ML estimates (not calculations):

We ran ML-r²SCAN on Y3Ti12Mn3Co16 (C2) and found that its d(log moment)/d(log volume) is 1.48. We ran ML-r2SCAN+rVV10 with HSE06 band edges on a Ni substitutional on Mg in ordered Mg0.5Zn0.5Se (P-4m2, No. 115) (Δμ at the growth limit of lowest defect ΔH_f) (remark: further charges may be stable) and found that its ΔE_f(q = +2) with the Fermi energy at the VBM is 0.75 eV.